Ag10 Si4 Sr1 Yb2 Zn2 in Cmmm, #65; ML-r2SCAN; compression modulus 85 GPa
Ni2 O5 Ti1 in P-1, #2; ML-r²SCAN+U; formation energy per atom -1.8 eV per atom
a-SrO–SiO2 (75 mol% SrO, 25 mol% SiO2); ML-r2SCAN (remark: a learned potential made the glass); static dielectric constant 12
TiIr3 (111) on a Li2S (111) substrate; ML-r²SCAN+rVV10 (remark: this method failed a lab check); work of separation per unit area 1.0 J/m²